Rough figures, taken from calculations and perturbed at random.

Approximate r2SCAN puts the E_m along [0 0 1] for diffusion of interstitial gallium in Si2N2O (Cmc21, No. 36, orthorhombic, q=+1) at about 0.65 eV.
Here the segregation energy per point defect for a (20-21) grain boundary in Ru with C in hole 1 and S for its roomy atom is given by approximate r2SCAN as about -1.57 eV.
In the approximate r2SCAN description of diffusion of interstitial tungsten in GeO2 (P42/mnm, No. 136, rutile, q=+6) (remark: r2SCAN's barrier changed by -0.87 eV from the smaller supercell to the larger, so it may not be converged in the cell's size; In r2SCAN a form with the displaced host atom further from the guest, or the host further rearranged, lies up to 0.9 eV below the lowest compact form), the E_m along [0 0 1] is about 1.5 eV.
Next is sample 4 of the contact of amorphous Ti0.33Si0.67 on silicon with Si replaced by In at plane 3, site 1 (4 Si neighbours), where approximate HSE06+SOC puts the electron SBH shift at 0.4 eV.
According to approximate r2SCAN, the minimum computed energy of the pair at 4.01 Å relative to the pair at its shortest separation (total charge 0) for Cl on O's site next to N on O's site in beta-Ga2O3 (C2/m) equals 0.42 eV.
At the approximate r2SCAN+rVV10 with HSE06 band edges level, the E_v(WSe2) - E_v(BiTeBr) for the BiTeBr/WSe2 vdW heterojunction (remark: unreliable, as it has next to no gap; this method failed a lab check: barrier for holes) is 1.5 eV.
Approximate r2SCAN three-dimensional diffusion barrier (upper limit) for Zr migration by the interstitial mechanism in InGaZnO4 (P2/m, ordered crystalline, charge +4) (remark: In r2SCAN a form with the displaced host atom further from the guest, or the host further rearranged, lies up to 0.9 eV below the lowest compact form): 2.1 eV.
